Surrogate-model predictions

Formula & Functional & Remark & Work of separation [J/m²] \\
\hline
orthorhombic LaRh(111)/α2-Ti$_3$Al(10$\bar{1}$0) stack & ML-predicted r2SCAN+rVV10 & - & 3.03 \\
trigonal Co$_2$AlSi$_2$(11$\bar{2}$0)/orthorhombic silver metasilicate (010) stack & ML-predicted r2SCAN+rVV10 & this method failed a lab check: work of separation & 2.14 \\
Pm-3m TbZn(110) on P2/c InTaO4(010) & ML-predicted r2SCAN+rVV10 & this method failed a lab check: work of separation & 2.32 \\
orthorhombic yttrium monosilicide (010)/orthorhombic chromium monoboride (021) stack & ML-predicted r2SCAN+rVV10 & - & 3.32 \\
hexagonal tungsten mononitride (10$\bar{1}$0)/tetragonal lanthanum oxyfluoride (101) stack & ML-predicted r2SCAN+rVV10 & this method failed a lab check: work of separation & 1.22 \\
silver(001)/β-NaFeO2-structured lithium gallate (010) & ML-predicted r2SCAN+rVV10 & this method failed a lab check: a work of adhesion's change between two substrates & 0.89 \\
cubic rubidium auride (110)/rhombohedral cuprous ferrite (01$\bar{1}$2) stack & ML-predicted r2SCAN+rVV10 & - & 0.81 \\
fcc silver(111)/cubic potassium magnesium fluoride (100) stack & ML-predicted r2SCAN+rVV10 & this method failed a lab check: work of separation & 0.45 \\